largely disordered Ca3Al electrode on Al2O3, with 4.5 interfacial O atoms per nm² / ML-r²SCAN (remark: a learned potential made the glass) / unrelaxed interfacial separation energy per unit area: 2.71 J/m²
WZr electrode on HfO2 / ML-r²SCAN (remark: a learned potential made the glass) / unrelaxed interfacial separation energy per unit area: 3.34 J/m²